Values estimated by a neural network for materials that may not exist (not calculations).

amorphous Ge31P18Se28S23
functional: ML-r²SCAN+rVV10
remark: a learned potential made the glass
formation energy: -0.12 eV/atom

amorphous Y38Ta29Si26Sb7
functional: ML-r²SCAN+rVV10
remark: a learned potential made the glass
formation energy: -0.40 eV/atom